Estimates from a network trained on simulations for known or invented materials:

Compound & Space group & Functional & Highest longitudinal piezoelectric constant e [C/m2] \\
\hline
BaSr3Ca8Sn4Te16 & P212121 & ML-r²SCAN+rVV10 and r²SCAN & 0.1 \\
In$_2$S$_{14}$Sc$_6$Si & P3, no. 143 & ML-r2SCAN & 1.2 \\
Ag$_3$NO$_3$ & I4cm, no. 108 & ML-r2SCAN & 0.2 \\
F$_6$MgZn$_2$ & R3, no. 146 & ML-r²SCAN+U and HSE06 & 0.2 \\
RhSSc & F-43m, no. 216 & ML-r2SCAN & 0.3 \\
Na3Nb(O2)4 & Cm & ML-r2SCAN & 0.5 \\
WOCl4 & I4 & ML-r²SCAN+rVV10 and r²SCAN & 1.0 \\
As$_3$LaO$_9$ & C222$_1$, no. 20 & ML-r2SCAN & 0.0 \\
GaNiSTe & Cc, no. 9 & ML-r2SCAN & 0.4 \\
Bi2GeS4 & P312 & ML-r²SCAN+rVV10 and r²SCAN & 1.4 \\
F$_8$O$_6$SnW$_3$ & Cc, no. 9 & ML-r²SCAN+rVV10 and r²SCAN & 1.7 \\
FeH$_2$KO$_6$V$_2$ & P6$_3$mc, no. 186 & ML-r²SCAN+U and HSE06 & 0.7 \\